Within ML-HSE06+SOC, the interface of Ge<sub>0.0625</sub>Si<sub>0.9375</sub> with Ge<sub>0.84375</sub>Si<sub>0.15625</sub> on Si<sub>0.5</sub>Ge<sub>0.5</sub>(001) (remark: this method failed a lab check) is found to have a valence band discontinuity ΔE<sub>v</sub> (positive if higher in Si<sub>0.9375</sub>Ge<sub>0.0625</sub>) of -0.60 eV. Within ML-HSE06+SOC, the interface of Cd<sub>0.5</sub>Zn<sub>0.5</sub>Se with Al<sub>0.4375</sub>In<sub>0.5625</sub>As on InP(110) (remark: this method failed a lab check) is found to have a valence band discontinuity ΔE<sub>v</sub> (positive if higher in Zn<sub>0.5</sub>Cd<sub>0.5</sub>Se) of -0.72 eV. the interface of GaSb with Hg<sub>0.25</sub>Zn<sub>0.25</sub>Mg<sub>0.5</sub>Se on GaSb(001) was studied in ML-HSE06+SOC (remark: this method failed a lab check), where its valence band discontinuity ΔE<sub>v</sub> (positive if higher in GaSb) equals 1.49 eV. the interface of Hg<sub>0.125</sub>Cd<sub>0.125</sub>Mg<sub>0.75</sub>Te with Zn<sub>0.6875</sub>Hg<sub>0.3125</sub>S on AlAs<sub>0.25</sub>Sb<sub>0.75</sub>(001) was studied in ML-HSE06+SOC (remark: this method failed a lab check), where its valence band discontinuity ΔE<sub>v</sub> (positive if higher in Hg<sub>0.125</sub>Cd<sub>0.125</sub>Mg<sub>0.75</sub>Te) equals 0.47 eV.